Properties predicted by machine learning for materials that may not exist.

Within ML-r2SCAN meta-GGA, PaKRb2F8 [I-4m2] is found to have a hole mass of 18.7 m_e.
Within ML-r2SCAN meta-GGA, Pd2Mg16La3 [I4/mmm] is found to have an estimated band gap of 0.00 eV.
the rhombohedral InF3(0001)/rhombohedral RbTbSe2(10-11) heterojunction was studied in ML-r2SCAN+rVV10 with HSE06 band edges (remark: 4f levels left out), where its valence offset (film less substrate) equals -5.15 eV.
Within ML-r2SCAN+rVV10, InNa3S3 [C2/c] is found to have a hole mass of 2.35 m_e.